| formula | symmetry | method | remark | result |
|---|---|---|---|---|
| SrK2O2 | I4/mmm | ML-r²SCAN+D4 | - | bulk modulus 32.6 GPa |
| In23Fe6(111) surface | Fm-3m | ML-RPBE | - | adsorption energy of OH by RPBE -0.12 eV |
| InxGa1−xAs (x = 0.125)/In0.8125Ga0.1875As0.375P0.625 (substrate: GaAs(110)) | - | ML-HSE06 with spin–orbit coupling | this method failed a lab check | electron barrier from the first layer into the second -0.07 eV |
| PbI2 monolayer on a CoSi2(111) electrode | - | ML-r²SCAN+rVV10 with HSE06 band edges | this method failed a lab check | electron barrier 0.74 eV |
| amorphous Zn0.6Y0.4O0.73N0.31/Ge stack | - | ML-r²SCAN with hybrid band edges | a learned potential made the glass; this method failed a lab check | electron barrier 0.88 eV |
| SnS monolayer on a TaC(100) electrode | - | ML-r²SCAN+rVV10 | - | unrelaxed work of separation 0.83 J/m² |
| melt-quenched amorphous Co–Fe–Nb–Si (34 at.% Co, 33 at.% Fe, 13 at.% Nb and 20 at.% Si) | - | ML-DFT-r2SCAN | a learned potential made the glass | formation energy -0.11 eV/atom |
| Sr6YbMg6P6RhO30 | P21/c | ML-DFT-r2SCAN | - | hole mass 23.1 m_e |